# Surrogate-model predictions for possibly hypothetical materials

ML-r2SCAN meta-GGA run on orthorhombic Cu2AlMnKF10 in Cmmm, no. 65 finished: mean electron mass = 7 m_e
ML-r2SCAN+U run on monoclinic NiV11Ca2O18 in P21, no. 4 finished: mean electron mass = 15 m_e
ML-r2SCAN+rVV10 run on monoclinic IrTl3Cl6 in P21/c, no. 14 finished: mean electron mass = 0.8 m_e
ML-HSE06 with spin-orbit coupling where it matters, over all directions run on Pt2TiS6 in Cmce, carriers: electrons finished: mean electron mass = 0.8 m_e
ML-r2SCAN+rVV10 run on orthorhombic ordered Rb0.5Na0.5AgBr2 in I222, no. 23 finished: mean electron mass = 0.4 m_e
ML-r2SCAN+rVV10 run on orthorhombic CaSr2P2 in Ibam, no. 72 finished: mean electron mass = 0.5 m_e
ML-r2SCAN+U run on triclinic PbSr2SiO6 in P-1, no. 2 finished: mean electron mass = 0.5 m_e
ML-r2SCAN meta-GGA run on orthorhombic FeSrSi2O6 in Pbca, no. 61 finished: mean electron mass = 1.1 m_e
ML-r2SCAN+U run on monoclinic TiAs3O9 in Cc, no. 9 finished: mean electron mass = 2.2 m_e
ML-r2SCAN+rVV10 run on triclinic C13H8Bi2O5 in P-1, no. 2 finished: mean electron mass = 3 m_e
ML-r2SCAN meta-GGA run on monoclinic TaCaTe2N in P21, no. 4 finished: mean electron mass = 0.5 m_e
ML-r2SCAN+rVV10 run on trigonal GaGeAsSe in P3m1, no. 156 finished: mean electron mass = 0.25 m_e
ML-r2SCAN meta-GGA run on monoclinic Sr10Y3B9PbO30 in P21/c, no. 14 finished: mean electron mass = 1.2 m_e
ML-r2SCAN meta-GGA run on tetragonal ZnBaF4 in I41/a, no. 88 finished: mean electron mass = 0.6 m_e
ML-r2SCAN meta-GGA run on triclinic CuGeF6 in P-1, no. 2 finished: mean electron mass = 19 m_e
ML-r2SCAN+rVV10 run on Tl2BaSe2 in R-3m finished: mean electron mass = 0.5 m_e
ML-r2SCAN meta-GGA run on rhombohedral BaBOF3 in R3m, no. 160 finished: mean electron mass = 0.5 m_e
ML-r2SCAN meta-GGA run on monoclinic W4Mo2Gd3Na3O24 in Cc, no. 9 finished: mean electron mass = 9 m_e
ML-r2SCAN meta-GGA run on Ca3MnCo2O10 in C2 finished: mean electron mass = 5 m_e
ML-r2SCAN+rVV10 run on monoclinic Cd2SbP2I in C2/c, no. 15 finished: mean electron mass = 0.4 m_e
ML-r2SCAN+rVV10 run on NaPbBiSe3 in Imm2 finished: mean electron mass = 0.20 m_e
ML-r2SCAN+rVV10 run on monoclinic Al5Si11H13CN in C2/c, no. 15 finished: mean electron mass = 0.9 m_e
ML-r2SCAN+U run on triclinic W4Co6TlLi4Rb3O22 in P1, no. 1 finished: mean electron mass = 8 m_e
ML-r2SCAN meta-GGA run on tetragonal TiMg3O5 in I4/mcm, no. 140 finished: mean electron mass = 2.8 m_e